A fitted model's guesses.

According to ML-r2SCAN, HfZr2Be15Ni11W2 (space group P4/mmm) has an electronic density of states at the Fermi level N(E$_{F}$) of 0.430 per eV per atom.

At the ML-r2SCAN level, Ti3VS8 (space group P-3m1) shows an elastic stiffness C12 of 33 GPa.

According to ML-r2SCAN, orthorhombic Sc₂ErSe (space group Cmcm) has an elastic stiffness C33 of 128 GPa.

At the ML-r²SCAN+rVV10 shifted to the HSE06 gap level, Sn$_{2}$CaAs$_{2}$ (space group P6$_{3}$/mmc, No. 194) shows an optical anisotropy Δn (589 nm) of 0.55.

According to ML-r2SCAN, V$_{3}$Al$_{6}$Zr$_{3}$Ge$_{10}$ (space group Cm, No. 8) has a total density of states (TDOS) at E$_{F}$ of 0.264 per eV per atom.

According to ML-r²SCAN+rVV10, PtMnS$_{4}$ (space group C2/m, No. 12) has a ν of 0.241.

According to ML-r2SCAN, Rh$_{15}$BiHf$_{8}$O$_{40}$ (space group Cm, No. 8) has a cell volume per atom of 11.6 Å³ per atom.

According to ML-r2SCAN, V$_{3}$La$_{4}$Li (space group I4/mmm, No. 139) has an elastic modulus of 40.1 GPa.

At the ML-r2SCAN level, W$_{4}$GaSn$_{3}$ (space group P4/mmm, No. 123) shows a reflectivity (450 nm) of 54.1 %.

According to ML-r2SCAN, MgMnPt6 (space group P4/mmm) has a ρ of 17.3 g/cm3.

At the ML-r²SCAN+rVV10 level, Y$_{4}$SiSe$_{4}$ (space group C2/m, No. 12) shows a vibrational Helmholtz free energy at 600 K of -167 meV atom⁻¹.

According to ML-r2SCAN, PdHf$_{2}$Ge (space group Amm2, No. 38) has a spin-orbit-corrected formation energy per atom of -0.68 eV/atom.